compound; symmetry; system; functional; remark; result
Rb₃SbO₃Se(123̄2) surface; R3m; -; ML-r²SCAN+rVV10; -; surface energy 0.37 J/m²
SrCa₂ZnN; P4/mmm; Zn–Ca exchange defect, charge: 0; ML-r²SCAN; -; energy to exchange two nearby atoms 2.30 eV
amorphous Co81B11Fe5Hf3; -; -; ML-r²SCAN; a learned potential made the glass; formation energy 0.04 eV/atom
Al(La) alloy at 550 K; -; -; ML-r²SCAN; -; free energy of segregation to grain boundaries -1.81 eV
As₂SeO₈; C2/m; temperature: 300; ML-r²SCAN+rVV10; -; mean lattice thermal conductivity with one isotope of each element at 300 K by the Boltzmann equation in r2SCAN 15.2 W/(m K)
ScW₂Al(100) surface; Fm3̄m; -; ML-r²SCAN; -; surface energy 1.57 J/m²
amorphous SnO₂/Al₂O₃-doped ZnO (18.6 mol% SnO₂ and 3.1 mol% Al₂O₃); -; -; ML-r²SCAN+rVV10; a learned potential made the glass; Young's modulus 104 GPa
ML MoSe₂ in contact with Nb₂CS₂; -; -; ML-r²SCAN+rVV10 with HSE06 band edges; this method failed a lab check; electron barrier 1.64 eV
a-ZrO₂ with an Al₃Ag metal gate; -; -; ML-r²SCAN; "a learned potential made the glass; this method failed a lab check"; effective work function 3.61 eV
ordered In₀.₂₅Ga₁.₇₅O₃; P1̄; Sn-on-O substitution (Sn_O), Δμ at the growth limit of lowest defect ΔHf; ML-r²SCAN with HSE06 band edges; further charges may be stable; formation energy with Fermi level in mid gap 2.66 eV
NiSi₂(110)/Ag₃PS₄(110); -; -; ML-r²SCAN+rVV10 with HSE06 band edges; this method failed a lab check; electron barrier 1.15 eV
LiYF₄(101) (scheelite type) with a TiN(001) overlayer; -; -; ML-r²SCAN+rVV10 with HSE06 band edges; -; electron barrier 2.59 eV
C₁₄H₈O₄; P2₁/c; -; ML-r²SCAN+rVV10; -; shear modulus 6.8 GPa
Tl₃PmSe₃; P2₁/m; -; ML-HSE06; 4f levels left out; estimated band gap 1.39 eV
CaO(001) (rock salt type) with a Na(110) overlayer; -; -; ML-r²SCAN+rVV10 with HSE06 band edges; -; electron barrier 1.86 eV
Rb₃Ba₂TaO₆; C2/m; -; ML-r²SCAN+rVV10; -; bulk modulus 70 GPa
Sc₂SiTe(101̄4) surface; R3̄m; -; ML-r²SCAN; -; work function 4.27 eV
Rb2Zn2Te3; C2/c; -; ML-r²SCAN+rVV10; -; mean lattice thermal conductivity with one isotope of each element at 300 K by the Boltzmann equation in r2SCAN 0.66 W/(m K)
Ag₂MgSnS₄; I4̄; As-on-Sn substitution (As_Sn), Δμ at the growth limit of lowest defect ΔHf; ML-r²SCAN with HSE06 band edges; further charges may be stable; formation energy with Fermi level in mid gap 0.75 eV
Mg₂Pd₃Ag(230) surface; Cmmm; -; ML-r²SCAN; -; surface energy 1.31 J/m²
LaMg₂Ga₄; Immm; La–Mg exchange defect, charge: 0; ML-r²SCAN; -; energy to exchange two nearby atoms 1.70 eV
amorphous Ge95Al5 oxynitride with 14% N; -; -; ML-r²SCAN; a learned potential made the glass; formation energy -1.90 eV/atom
a-Zr₀.₈Sm₀.₂O₁.₃₈N₀.₃₅ on top of GaN; -; -; ML-r²SCAN with hybrid band edges; "a learned potential made the glass; this method failed a lab check; 4f levels left out"; electron barrier 0.95 eV
amorphous Al₂O₃-TiO₂-BaO (32.1 mol% TiO₂ and 21.9 mol% BaO, balance Al₂O₃); -; -; ML-r²SCAN with HSE06's shift; "a learned potential made the glass; this method failed a lab check"; estimated Tauc gap 4.62 eV
SrSe(100)/CaNb₂O₄(010) interface; -; -; ML-r²SCAN+rVV10; this method failed a lab check; work of separation 0.71 J/m²
ML PbI₂ in contact with Zn(101̄0); -; -; ML-r²SCAN+rVV10; -; unrelaxed work of separation 0.25 J/m²
Ir₄Ni₅(103) surface; P4̄c2; -; ML-r²SCAN; -; surface energy 2.38 J/m²
amorphous Sc₂O₃/La₂O₃-doped SiO₂ (17.6 mol% Sc₂O₃ and 3.6 mol% La₂O₃); -; -; ML-r²SCAN; a learned potential made the glass; estimated gap with tail states 4.33 eV
a-Al₂O₃ with a largely disordered Mg₃Mo metal gate; -; -; ML-r²SCAN; "a learned potential made the glass; this method failed a lab check"; effective work function 3.40 eV
ordered Mg₀.₇₅Zn₀.₂₅Se(100) surface; P4̄3m; from the bulk band edges; ML-r²SCAN+rVV10; -; ionization potential 6.42 eV
CaIn9Ga4Pd3; F-43m; -; ML-r²SCAN; -; plasma frequency 3.73 eV
Tl₃NbSe₂O₂; Cmm2; I-on-Se substitution (I_Se); ML-r²SCAN+rVV10 with HSE06 band edges; further charges may be stable; transition level above valence band (0/-1) 1.99 eV